Properties predicted by machine learning for materials that may not exist:

| Crystal | Space group | Method | Energy separation to the next conduction band of the same spin [eV] |
|---|---|---|---|
| Ca1 Ni2 O4 Sr1 | I-42m | ML-r²SCAN+U | 0.3 |
| F4 K2 O2 U1 | C2/m | ML-r2SCAN | 0.0 |
| K4 Pu1 Se4 | C2/m | ML-r²SCAN+rVV10 | 0.0 |
| I1 O4 Ru1 | I41md | ML-r2SCAN | 0.1 |
| Al1 Cu1 O4 V1 | Imma | ML-r²SCAN+U | 0.0 |
| C4H4Cl2CuN8O6 | P21/c | ML-r²SCAN+rVV10 | 0.0 |
| F7 Na2 Ni2 | P-1 | ML-r2SCAN | 1.2 |
| Bi2 Ni1 S6 Sn1 | C2 | ML-r²SCAN+rVV10 | 0.2 |
| Cu1 Ge12 H9 I2 N3 S1 | Cc | ML-r²SCAN+rVV10 | 0.1 |
| Al7 As6 Ni1 O26 Sb1 | R3m | ML-r²SCAN+U | 0.0 |
| As1 Na1 Ni1 O6 | P-31c | ML-r2SCAN | 0.0 |
| TlCrGe2O6 | P21/c | ML-r²SCAN+U | 0.0 |
| Cs2 I18 K1 Mo3 | P21/c | ML-r²SCAN+U+rVV10 | 0.0 |
| Cu2 Mo1 O12 Sr4 W1 | P4/m | ML-r²SCAN+U | 0.1 |
| LaBiFe2O6 | R3 | ML-r²SCAN+U | 0.1 |
| Cu3 F12 Li4 Ra1 | Im-3 | ML-r2SCAN | 0.0 |